amorphous La55B36Cu9 by ML-DFT-r2SCAN (remark: a learned potential made the glass) => mean number of nearest neighbours 10.6
AgGaHg2S4 in #121, La incorporated on the Hg sublattice (LaHg) by ML-r²SCAN with HSE06 band edges (remark: further charges may be stable) => E_CBM - E(+1/0) 0.00 eV
PtSn6Y2 in #65 by ML-DFT-r2SCAN => DOS at the Fermi level (SOC included) 0.312 per eV per atom
HfSc4TaSi6B6 in P6/mmm by ML-DFT-r2SCAN => Im(ε) at 633 nm 18.9
junction between Al0.5Ga0.5As0.75P0.25 and Al0.875In0.125As on InP(110) by ML-HSE06 + SOC => predicted band gap of In0.125Al0.875As 1.77 eV
Ag4CuSr5 in #123 by ML-DFT-r2SCAN => universal anisotropic index 0.055
Al7BiPt6Sr14Zn8 in #38 by ML-DFT-r2SCAN => spectral reflectance R(λ) at 450 nm 47.1 %
BiHg2O6Sr in #107 by ML-r²SCAN+U => net spin moment 0.003 μB/atom
Ga2Rh2Zn in #127 by ML-DFT-r2SCAN => ε″ (interband, 5 eV) 9.9
B4BaO7 in #31 by ML-DFT-r2SCAN => ionic dielectric constant ε_ion 6.3
PH13C18SN2 in #44 by ML-r²SCAN+rVV10 shifted to the HSE06 gap => ideal PCE at 0.5 μm absorber thickness (direct transitions only) 0.8 %
AcO2 in #139, (1 0 5) surface plane by ML-DFT-r2SCAN => occupied surface-state energy relative to the VBM 0.249 eV